Crystal & Space group & Case & Functional & Workfunction [eV] \\
\hline
Li$_{2}$Si & No. 62 & (121) slab & ML-r2SCAN & 3.32 \\
VFe4Co & P3m1 & (0001) surface & ML-r2SCAN & 4.05 \\
SrRh2H7 & I4/mmm & (001) surface & ML-r2SCAN & 3.41 \\
Zr$_{3}$Tc$_{11}$ & No. 71 & (100) slab & ML-r2SCAN & 4.31 \\
Tm$_{3}$GaAg$_{4}$ & No. 166 & (01$\bar{1}$5) slab & ML-r2SCAN & 3.43 \\
Mn$_{2}$CrGeS$_{6}$ & No. 146 & (11$\bar{2}$0) slab & ML-r2SCAN & 5.55 \\
Tl2NbO3 & Immm & (001) surface & ML-r²SCAN+rVV10 & 3.14 \\
Ti$_{2}$Zn & No. 139 & (116) slab & ML-r2SCAN & 3.81 \\
CuAuSb2 & Amm2 & (120) surface & ML-r2SCAN & 4.57 \\
Sc8P3OS4 & R-3m & (10-14) surface & ML-r2SCAN & 3.04 \\
Ca$_{2}$NiIn$_{2}$ & No. 12 & (22$\bar{1}$) slab & ML-r2SCAN & 3.36 \\
Dy$_{3}$MnIn$_{3}$BiRh$_{5}$ & No. 99 & (100) slab & ML-r2SCAN & 3.90 \\